Estimated by a model fitted to DFT

At the ML-r2SCAN+rVV10 level, MoP(10-11) on cubic BN(110) (remark: this method failed a lab check: work of separation) shows a work of separation of 1.72 J/m². At the ML-r2SCAN+rVV10 level, Pr2O2S(0001) on Si(110) shows a work of separation of 1.25 J/m². According to ML-r2SCAN+rVV10, cubic NbN(100) on BaAu2O4(101) (remark: this method failed a lab check: work of separation) has a work of separation of 1.3 J/m². At the ML-r2SCAN+rVV10 level, Zr5Te6(11-20) on Pt2Si(101) shows a work of separation of 2.34 J/m². According to ML-r2SCAN+rVV10, Y(0001) on VC(001) (rock salt structure) (remark: this method has passed no lab check, and failed one on pairs that react) has a work of separation of 2.86 J/m². According to ML-r2SCAN+rVV10, LaRh2(110) on cubic C(110) (remark: this method failed a lab check: work of separation) has a work of separation of 4.01 J/m². At the ML-r2SCAN+rVV10 level, Hf5Si3(10-10) on HfMo2(100) shows a work of separation of 4.42 J/m². At the ML-r2SCAN+rVV10 level, Im-3m V(110) on P-62m TaN(10-10) shows a work of separation of 5.22 J/m². According to ML-r2SCAN+rVV10, Ba2SnO4(001) on BaMg2Sb2(0001) has a work of separation of 1.01 J/m². According to ML-r2SCAN+rVV10, Pnnm Pd2B(010) on R-3m RbDyS2(10-11) (remark: this method failed a lab check: work of separation) has a work of separation of 1.02 J/m². According to ML-r2SCAN+rVV10, Pbam Pb3O4(100) on Pa-3 MgTe2(110) has a work of separation of 0.71 J/m². According to ML-r2SCAN+rVV10, cubic La(111) on PdCu3(111) has a work of separation of 2.92 J/m². According to ML-r2SCAN+rVV10, BaAgSb(0001) on TiS3(001) has a work of separation of 0.58 J/m². At the ML-r2SCAN+rVV10 level, HgIn(10-14) on Au(111) shows a work of separation of 1.77 J/m². According to ML-r2SCAN+rVV10, the interface between Au(001) and YB-terminated YB2(11−21) (remark: this method has passed no lab check, and failed one on pairs that react) has a work of separation of 2.71 J/m². At the ML-r2SCAN+rVV10 level, LaOS(110) on CaSO4(100) shows a work of separation of 0.8 J/m². At the ML-r2SCAN+rVV10 level, Nb(110) on YAlO3(100) (orthorhombic perovskite structure) (remark: this method failed a lab check: a work of adhesion's change between two substrates) shows a work of separation of 1.89 J/m². According to ML-r2SCAN+rVV10, I4/mmm VNi3(112) on Cmcm Pd3Te2(110) has a work of separation of 3.03 J/m². According to ML-r2SCAN+rVV10, V(110) on Mo2B(101) (CuAl2 structure) (remark: this method has passed no lab check, and failed one on pairs that react) has a work of separation of 5.24 J/m². At the ML-r2SCAN+rVV10 level, Fd-3m SrPd2(110) on P-4m2 AlInP2(100) [zincblende (110)] (remark: this method failed a lab check: work of separation) shows a work of separation of 1.94 J/m². According to ML-r2SCAN+rVV10, YPt3(110) on HoHg(100) has a work of separation of 4.44 J/m². According to ML-r2SCAN+rVV10, Mo(110) on LaPd3(111) has a work of separation of 3.37 J/m². According to ML-r2SCAN+rVV10, Cmcm Hf3AlN(010) on P63/mmc V2GaC(0001) has a work of separation of 4.29 J/m². According to ML-r2SCAN+rVV10, ZnO(10-10) on GdGaO3(110) has a work of separation of 1.89 J/m².